Surrogate-model predictions

β-Ga2O3, 1NN complex of Ba on the Ga sublattice with the Co interstitial
functional: surrogate HSE06
remark: shallow levels aren't counted
+3/+2 level relative to the VBM: 0.17 eV

corundum (Al2O3), single Fe atom replacing Al in the first coordination shell of the Cl-on-O substitution
functional: estimated HSE06
remark: shallow levels aren't counted
transition level above valence band (-1/-2): 7.99 eV

cubic diamond (C), nearest-neighbor pair of W substituting for C and P on the C site
functional: ML-predicted HSE06
remark: shallow levels aren't counted
thermodynamic charge transition level (0/-1) from the valence band: 4.12 eV

monoclinic HfO2, Mn_Hf substitutional defect and P substituting for O side by side
functional: surrogate HSE06
remark: shallow levels aren't counted
thermodynamic charge transition level (+7/+6) from the valence band: 0.22 eV

CuAu-I ordered InGaAs2 [P-4m2], F on the As sublattice immediately neighbouring Y at a site normally held by Ga, an ordered alloy
functional: ML-estimated HSE06
remark: shallow levels aren't counted
ε(+1/0) referenced to the valence band edge: 0.41 eV

monoclinic ZrO2, carbon replacing an oxygen atom paired with an extra, interstitial oxygen atom
functional: estimated HSE06
remark: shallow levels aren't counted
0/-2 ionization level above the VBM: 3.73 eV

crystalline InGaZnO4, with Ga and Zn ordered in rows, Mn on In's site next to Sn on Zn's site
functional: ML-predicted HSE06
remark: shallow levels aren't counted
+3/+2 level, VBM-referenced: 0.28 eV

hafnon, HfSiO4, substitutional Cd on the Hf site next to one Sn atom in place of a host Si atom
functional: ML-estimated HSE06
remark: shallow levels aren't counted
transition level above valence band (-1/-2): 1.33 eV

cubic GaAs, nearest-neighbor pair of Ti at a Ga site and Cl replacing an As atom
functional: ML-HSE06
remark: shallow levels aren't counted
ε(+2/+1) referenced to the valence band edge: 0.73 eV

zinc-blende InP [F-43m], Y on In's site next to interstitial N
functional: ML-predicted HSE06
remark: shallow levels aren't counted
transition level above valence band (+1/0): 0.55 eV

wurtzite AlN [P63mc], single Al vacancy with As at a site normally held by N as its nearest neighbour
functional: surrogate HSE06
remark: shallow levels aren't counted
ε(+1/0) referenced to the valence band edge: 2.29 eV

MgO [Fm-3m], S substituting for O beside substitutional S on the O sublattice
functional: estimated HSE06
remark: shallow levels aren't counted
ε(+3/+2) − E_V: 0.39 eV

alpha-quartz SiO2 [P3221], Li on Si's site next to interstitial Na
functional: ML-HSE06
remark: shallow levels aren't counted
-1/-2 thermodynamic level (from VBM): 3.76 eV

sinoite (Si2N2O), O on N's site next to interstitial Fe
functional: ML-predicted HSE06
remark: shallow levels aren't counted
0/-1 charge-state transition energy above the VBM: 4.29 eV

beta-Si3N4, Hf substituting for Si next to a Lu_Si substitution
functional: ML-estimated HSE06
remark: shallow levels aren't counted
location of ε(-1/-2) above the valence band edge: 4.99 eV

HfZrO4 [Pc], substitutional Ge on the Hf sublattice paired with a H_i interstitial, an ordered alloy
functional: surrogate HSE06
remark: shallow levels aren't counted
transition level above valence band (+1/-1): 3.71 eV